Estimates from a network trained on simulations for possibly hypothetical materials (not simulated directly):

Q: What does ML-HSE06 with spin-orbit coupling where it matters, averaged at 300 K, over all directions give for BeAl₂GeAs₄ [I4̄, tetragonal]?
A: The average hole effective mass (HSE06) is 0.4 m₀.

Task: estimate the ML-r²SCAN result for Cs₃RbFr₂F₆ [C2/m, monoclinic].
Answer: hole eff. mass 3.2 m₀

Q: What does ML-r2SCAN+rVV10 give for BaAl₂GeTe₄S [P4/mmm, tetragonal]?
A: The hole eff. mass is 0.5 m₀.

Q: What does ML-r²SCAN give for CuZnPtO4 [Imma]?
A: The hole eff. mass is 3.2 m₀.